Surrogate-model predictions

Calculations on the V_O–K_i pair in monoclinic hafnium dioxide (space group P21/c) with estimated DFT-HSE06 yield an Eb for V_O^{1-} + K_i^{1+} -> (V_O–K_i)^{0} (positive = bound) of 1.16 eV.